amorphous Lu64Ca29Cr5Sr2 oxide by ML-r2SCAN+rVV10 (remark: a learned potential made the glass) -> Young's modulus 100 GPa
amorphous Hf62Al25Ta13 oxide by ML-r2SCAN+rVV10 (remark: a learned potential made the glass) -> Young's modulus 146 GPa
amorphous silicon-oxygen (93 at.% Si and 7 at.% O, density 2.232 g/cm³) by ML-r2SCAN+rVV10 (remark: a learned potential made the glass) -> Young's modulus 109 GPa
amorphous indium-tellurium-selenium-sulfur (30 at.% In, 19 at.% Te, 45 at.% Se and 6 at.% S) by ML-r2SCAN+rVV10 (remark: a learned potential made the glass) -> Young's modulus 28.0 GPa
amorphous iron-scandium-phosphorus-carbon alloy (56 at.% Fe, 16 at.% Sc, 20 at.% P and 8 at.% C) by ML-r2SCAN (remark: a learned potential made the glass; the modulus is about 15% above a fully relaxed glass's) -> Young's modulus 131 GPa
amorphous lead-silicon-antimony-sulfur (49 at.% Pb, 13 at.% Si, 14 at.% Sb and 24 at.% S) by ML-r2SCAN+rVV10 (remark: a learned potential made the glass) -> Young's modulus 28.3 GPa
amorphous hafnium-arsenic-tellurium (20 at.% Hf, 57 at.% As and 23 at.% Te) by ML-r2SCAN+rVV10 (remark: a learned potential made the glass) -> Young's modulus 38.9 GPa
a-Al-Zr-Hf-O (cation ratio Al:Zr:Hf = 70:18:12) by ML-r2SCAN+rVV10 (remark: a learned potential made the glass) -> Young's modulus 153 GPa
a-SiB3.158N1.105 (density 2.712 g/cm³) by ML-r2SCAN+rVV10 (remark: a learned potential made the glass) -> Young's modulus 282 GPa
a-(Si0.51Hf0.42Zr0.07)O2 by ML-r2SCAN+rVV10 (remark: a learned potential made the glass) -> Young's modulus 89 GPa
a-Zr-Ti-Bi-Y-O (cation ratio Zr:Ti:Bi:Y = 49:22:22:7) by ML-r2SCAN+rVV10 (remark: a learned potential made the glass) -> Young's modulus 107 GPa
amorphous germanium-antimony-tellurium-selenium (60 at.% Ge, 6 at.% Sb, 15 at.% Te and 19 at.% Se) by ML-r2SCAN+rVV10 (remark: a learned potential made the glass) -> Young's modulus 42.5 GPa
amorphous germanium-antimony-tellurium (15 at.% Ge, 16 at.% Sb and 69 at.% Te) by ML-r2SCAN+rVV10 (remark: a learned potential made the glass) -> Young's modulus 21.1 GPa
amorphous Zr59Ni41 oxide by ML-r2SCAN+rVV10 (remark: a learned potential made the glass) -> Young's modulus 131 GPa
amorphous Zn56Ga35In9 oxide by ML-r2SCAN+rVV10 (remark: a learned potential made the glass) -> Young's modulus 97 GPa
amorphous Al/Zn/Ga-doped SnO2 (9 cation % Al, 6 cation % Zn and 6 cation % Ga) by ML-r2SCAN+rVV10 (remark: a learned potential made the glass) -> Young's modulus 131 GPa
amorphous germanium-tellurium-selenium (29 at.% Ge, 34 at.% Te and 37 at.% Se) by ML-r2SCAN+rVV10 (remark: a learned potential made the glass) -> Young's modulus 18.0 GPa
a-Si38.6B2.5O15.3N43.6 by ML-r2SCAN+rVV10 (remark: a learned potential made the glass) -> Young's modulus 212 GPa
amorphous B69Ni31 oxide by ML-r2SCAN+rVV10 (remark: a learned potential made the glass) -> Young's modulus 52.4 GPa
a-Si-B-In-O (cation ratio Si:B:In = 60:28:12) by ML-r2SCAN+rVV10 (remark: a learned potential made the glass) -> Young's modulus 51.8 GPa
amorphous Ni72N21P7 by ML-r2SCAN (remark: a learned potential made the glass; the modulus is about 15% above a fully relaxed glass's) -> Young's modulus 120 GPa
amorphous gallium-niobium-tellurium-sulfur (32 at.% Ga, 25 at.% Nb, 6 at.% Te and 37 at.% S) by ML-r2SCAN+rVV10 (remark: a learned potential made the glass) -> Young's modulus 72 GPa
amorphous tungsten-nickel-boron alloy (60 at.% W, 25 at.% Ni and 15 at.% B) by ML-r2SCAN (remark: a learned potential made the glass; the modulus is about 15% above a fully relaxed glass's) -> Young's modulus 227 GPa
amorphous Zn oxynitride with 15% N by ML-r2SCAN+rVV10 (remark: a learned potential made the glass) -> Young's modulus 89 GPa